Machine-learning estimates for possibly hypothetical materials

crystal  functional  remark  work of separation W_sep [J/m²]
bilayer NiS2  ML-r2SCAN+rVV10  this method failed a lab check  0.448